Machine-learning estimates for known or invented materials (not first-principles results):

compound & space group & system & method & remark & result \\
\hline
KGeO(PO$_4$) & Pna2$_1$, #33 & - & ML-r2SCAN meta-GGA & - & static dielectric constant κ 7.6 \\
Gd2W4O15 & P21/c & - & ML-r²SCAN+U+rVV10 & without LO-TO splitting & maximum zone-center phonon frequency (no LO-TO splitting) 1014 cm^-1 \\
BaZnH$_4$ & I4$_1$/amd, #141 & (1 0 3) surface plane, from the bulk band edges & ML-r2SCAN meta-GGA & - & ionization energy 5.41 eV \\
TaB$_2$(10$\bar{1}$2) on a BAs(110) substrate & - & - & ML-r²SCAN+rVV10 & this method failed a lab check & interfacial work of separation 2.54 J m-2 \\
As2Ir3 & C2/m & - & ML-r2SCAN meta-GGA & - & shear modulus G 80 GPa \\
RbNbN$_2$ & I$\bar{4}$2d, #122 & - & ML-r²SCAN+rVV10 & - & ΔE$_f$ -0.99 eV/atom \\
Li$_{10}$Al$_{20}$PBrO$_{36}$ & Cc, #9 & evaluated at temperature T = 300 K & ML-r2SCAN meta-GGA & - & κ$_L$ (isotopically pure) 8.3 W/m-K \\
Li7Ni2N3 & P-3m1 & - & ML-r2SCAN meta-GGA & - & bulk elastic modulus 67 GPa \\
Zr3P3Ge & Fd-3m & P migration by the interstitial mechanism, path: the easiest & ML-r²SCAN on a learned potential's paths & - & barrier height for migration 0.85 eV \\
amorphous Hf30Al29La25Zr16 oxide & - & - & ML-r2SCAN meta-GGA & a learned potential made the glass & static k value 18.7 \\
Ag3IrF6 & P21/c & - & ML-HSE06 hybrid DFT & - & electronic dielectric constant 3.08 \\
Cs$_4$AmSn$_2$Cl$_{15}$ & P1, #1 & (1 $\bar{1}$ 4) surface plane, from the bulk band edges & ML-r²SCAN+rVV10 & - & ionization energy 6.27 eV \\
CaAs2 & C2/m & - & ML-r²SCAN+rVV10 & - & plasma frequency 2.20 eV \\
KRbYb3Y3F20 & Fm-3m & interstitial Yb & ML-HSE06 hybrid DFT & further charges may be stable & acceptor level (0/1-) above E$_v$ 6.70 eV \\
Hf$_3$Ta$_2$PtN$_5$ & P$\bar{6}$m2, #187 & - & ML-HSE06 hybrid DFT & - & estimated electronic band gap 0.00 eV \\
F-43m AlAs(110) on R-3m RbHoSe2(10-14) & - & - & ML-r²SCAN+rVV10 & this method failed a lab check & interfacial work of separation 0.49 J m-2 \\
Hf$_6$Sc$_{28}$Ti$_{18}$Ni$_3$Pt & R$\bar{3}$, #148 & (10$\bar{1}$1) surface plane & ML-r2SCAN meta-GGA & - & workfunction 3.36 eV \\
Li$_2$Cr$_2$HfS$_6$ & C2/m, #12 & - & ML-r2SCAN meta-GGA & - & electron band mass 1.71 m₀ \\
a-Al$_2$O$_3$–P$_2$O$_5$–Ta$_2$O$_5$–SiO$_2$ (47.7 mol% Al$_2$O$_3$, 29.9 mol% P$_2$O$_5$, 9.3 mol% Ta$_2$O$_5$, 13.1 mol% SiO$_2$) & - & - & ML-r²SCAN with HSE06's shift & a learned potential made the glass; this method failed a lab check & estimated Tauc gap 5.64 eV \\
CuP$_2$Se & Pbca, #61 & N substituting for Se & ML-r²SCAN+rVV10 with HSE06 band edges & further charges may be stable & acceptor level (0/1-) above E$_v$ 0.47 eV \\
a-La$_{13}$Ge$_{52}$Se$_{35}$ (at.%) & - & - & ML-r²SCAN with HSE06's shift & a learned potential made the glass; this method failed a lab check & estimated Tauc gap 0.87 eV \\
a-Al$_2$O$_3$–La$_2$O$_3$–TiO$_2$–HfO$_2$ (24.8 mol% Al$_2$O$_3$, 21.2 mol% La$_2$O$_3$, 38 mol% TiO$_2$, 16.1 mol% HfO$_2$) & - & - & ML-r2SCAN meta-GGA & a learned potential made the glass & static k value 18.7 \\
Imma BaAg2(112) on P-3m1 SrMg2N2(0001) & - & - & ML-r²SCAN+rVV10 & this method failed a lab check & interfacial work of separation 0.82 J m-2 \\
Cu$_8$Te$_9$Ir$_4$Se$_3$ & P6$_3$/mmc, #194 & - & ML-r2SCAN meta-GGA & - & ΔE$_f$ -0.15 eV/atom \\
Be(0001) in contact with SrO(001) & - & - & ML-r²SCAN+rVV10 & this method failed a lab check & interfacial work of separation 0.81 J m-2 \\
Sr2Ir3ZnGa4 & P-4m2 & - & ML-r2SCAN meta-GGA & - & shear modulus G 26.6 GPa \\
Cd$_2$HgZnSe$_4$ & I$\bar{4}$2m, #121 & Cd vacancy defect, at the allowed chemical potentials that minimize its formation energy & ML-r²SCAN+rVV10 with HSE06 band edges & further charges may be stable & formation energy for E$_F$ in the middle of the band gap 1.54 eV \\
a-SiO$_2$–Al$_2$O$_3$–Sc$_2$O$_3$ (71.8 mol% SiO$_2$, 19.2 mol% Al$_2$O$_3$, 9 mol% Sc$_2$O$_3$) & - & - & an ML model of a learned potential & - & density ρ 2.53 g/cm³ \\
a-SiO$_2$–Ta$_2$O$_5$–Al$_2$O$_3$–Sc$_2$O$_3$ (51.9 mol% SiO$_2$, 25.9 mol% Ta$_2$O$_5$, 15.6 mol% Al$_2$O$_3$, 6.7 mol% Sc$_2$O$_3$) & - & - & ML-r2SCAN meta-GGA & a learned potential made the glass & energy of formation per atom -3.02 eV/atom \\
Ag$_4$Mg$_2$Sc$_5$ & R$\bar{3}$m, #166 & - & ML-HSE06 hybrid DFT & - & estimated electronic band gap 0.00 eV \\
monolayer MoSe$_2$ contacted by PtTe$_2$ & - & - & ML-r²SCAN+rVV10 with HSE06 band edges & this method failed a lab check & electron injection barrier 0.62 eV \\
MgCo$_2$ZnIn$_4$ & Pnnm, #58 & - & ML-r2SCAN meta-GGA & - & estimated electronic band gap 0.00 eV \\